# ML estimates for real and hypothetical materials

Within ML-HSE06 with spin–orbit coupling, the In0.0625Ga0.9375N/Al0.875Ga0.125N heterojunction, coherently strained to (0001)-oriented In0.125Ga0.875N (remark: this method failed a lab check) is found to have a band offset VBM(In0.0625Ga0.9375N) − VBM(Al0.875Ga0.125N) of 0.39 eV. the Al0.875Ga0.125Sb/GaSb heterojunction, coherently strained to (001)-oriented InAs was studied in ML-HSE06 with spin–orbit coupling (remark: this method failed a lab check), where its band offset VBM(Al0.875Ga0.125Sb) − VBM(GaSb) equals -0.39 eV. Within ML-HSE06 with spin–orbit coupling, In0.8125Al0.1875As0.375P0.625/In0.5Al0.375Ga0.125As on InP(110) (remark: this method failed a lab check) is found to have a band offset VBM(In0.8125Al0.1875As0.375P0.625) − VBM(In0.5Al0.375Ga0.125As) of -0.15 eV. InAs0.375P0.625/In0.75Ga0.25P0.75Sb0.25 on InP(001) was studied in ML-HSE06 with spin–orbit coupling (remark: this method failed a lab check), where its band offset VBM(InAs0.375P0.625) − VBM(In0.75Ga0.25P0.75Sb0.25) equals -0.28 eV. the In0.125Al0.6875Ga0.1875N/Al0.875Ga0.125N heterojunction, coherently strained to (0001)-oriented Al0.625Ga0.375N was studied in ML-HSE06 with spin–orbit coupling (remark: this method failed a lab check), where its band offset VBM(In0.125Al0.6875Ga0.1875N) − VBM(Al0.875Ga0.125N) equals 0.34 eV. Within ML-HSE06 with spin–orbit coupling, the GaAs0.375Sb0.625/In0.5Ga0.5As heterojunction, coherently strained to (110)-oriented InAs0.8125P0.1875 (remark: this method failed a lab check) is found to have a band offset VBM(GaAs0.375Sb0.625) − VBM(In0.5Ga0.5As) of 0.39 eV. Within ML-HSE06 with spin–orbit coupling, Ge0.9375Sn0.0625/In0.0625Ga0.9375Sb on GaAs(001) (remark: this method failed a lab check) is found to have a band offset VBM(Ge0.9375Sn0.0625) − VBM(In0.0625Ga0.9375Sb) of -0.42 eV. In0.9375Ga0.0625As/Sn on InAs(001) was studied in ML-HSE06 with spin–orbit coupling (remark: this method failed a lab check), where its band offset VBM(In0.9375Ga0.0625As) − VBM(Sn) equals -0.41 eV. the In0.5Al0.5As0.9375Sb0.0625/Al0.5625Ga0.4375Sb heterojunction, coherently strained to (110)-oriented In0.3125Ga0.6875Sb was studied in ML-HSE06 with spin–orbit coupling (remark: this method failed a lab check), where its band offset VBM(In0.5Al0.5As0.9375Sb0.0625) − VBM(Al0.5625Ga0.4375Sb) equals -0.36 eV. the In0.6875Al0.3125As0.3125P0.6875/AlAs0.875Sb0.125 heterojunction, coherently strained to (001)-oriented In0.625Al0.375P was studied in ML-HSE06 with spin–orbit coupling (remark: this method failed a lab check), where its band offset VBM(In0.6875Al0.3125As0.3125P0.6875) − VBM(AlAs0.875Sb0.125) equals -0.08 eV. the In0.875Ga0.125As/AlAs0.875P0.125 heterojunction, coherently strained to (001)-oriented In0.375Al0.625As was studied in ML-HSE06 with spin–orbit coupling (remark: this method failed a lab check), where its band offset VBM(In0.875Ga0.125As) − VBM(AlAs0.875P0.125) equals 0.62 eV. Within ML-HSE06 with spin–orbit coupling, the Al0.5Ga0.5As/In0.0625Ga0.9375As0.875P0.125 heterojunction, coherently strained to (001)-oriented GaAs (remark: this method failed a lab check) is found to have a band offset VBM(Al0.5Ga0.5As) − VBM(In0.0625Ga0.9375As0.875P0.125) of -0.26 eV. Si0.03125Ge0.96875/Hg0.0625Zn0.9375Se on GaAs(110) was studied in ML-HSE06 with spin–orbit coupling (remark: this method failed a lab check), where its band offset VBM(Si0.03125Ge0.96875) − VBM(Hg0.0625Zn0.9375Se) equals 1.41 eV. Within ML-HSE06 with spin–orbit coupling, the Al0.1875Ga0.8125As0.4375P0.5625/GaP heterojunction, coherently strained to (001)-oriented GaP0.9375Sb0.0625 (remark: this method failed a lab check) is found to have a band offset VBM(Al0.1875Ga0.8125As0.4375P0.5625) − VBM(GaP) of 0.17 eV. the In0.1875Ga0.8125Sb/In0.1875Al0.75Ga0.0625As0.625Sb0.375 heterojunction, coherently strained to (001)-oriented In0.875Al0.125As was studied in ML-HSE06 with spin–orbit coupling (remark: this method failed a lab check), where its band offset VBM(In0.1875Ga0.8125Sb) − VBM(In0.1875Al0.75Ga0.0625As0.625Sb0.375) equals 0.74 eV. Within ML-HSE06 with spin–orbit coupling, the Si0.03125Ge0.96875/In0.3125Ga0.6875As0.5P0.5 heterojunction, coherently strained to (001)-oriented InP (remark: this method failed a lab check) is found to have a band offset VBM(Si0.03125Ge0.96875) − VBM(In0.3125Ga0.6875As0.5P0.5) of 0.68 eV.